MoMg2Al4 intermetallic (Cmmm, #65)
functional: ML-DFT-r2SCAN
B0: 83 GPa

TaC(100)–1L Bi2Se3 interface
functional: ML-r2SCAN+rVV10 with HSE06 band edges
remark: this method failed a lab check
Schottky barrier height for electrons: -0.89 eV

Zn2In2N3 (zinc indium nitride) (P-3m1, #164)
functional: ML-DFT-r2SCAN
rigidity modulus: 41.6 GPa

(010)-oriented Al6YLaSrBaS14 surface (C2/c, #15)
functional: ML-r2SCAN+rVV10
γ_surf: 0.76 J/m²

Cd2ZnO3 (cadmium zinc oxide) (Imm2, #44), Sb-for-O substitution (SbO), defect formation energy minimized over growth conditions
functional: ML-r2SCAN with HSE06 band edges
remark: further charges may be stable
E_form (EF at midgap): 2.09 eV

ScAlCO (P63mc), Mg on Sc's site
functional: ML-r2SCAN with HSE06 band edges
remark: further charges may be stable
transition level ε(0/−) measured from the VBM: 0.12 eV

Ti5CuSb2 (titanium copper antimonide) (P-42_1m, #113)
functional: ML-DFT-r2SCAN
rigidity modulus: 64 GPa

Li7Pu3Bi4O20 (lithium plutonium bismuth oxide) (I4_1/amd, #141), (112) surface plane, from the bulk band edges
functional: ML-DFT-r2SCAN
E_vac − E_VBM: 5.82 eV